Compound	Space group	Functional	Remark	Result
orthorhombic Mg2HgSe3	Imm2	ML-r2SCAN	-	bulk modulus 49.6 GPa
amorphous Sn0.6Sc0.4O1.8 on GaN	-	ML-r²SCAN with hybrid band edges	a learned potential made the glass; this method failed a lab check	electron barrier -0.29 eV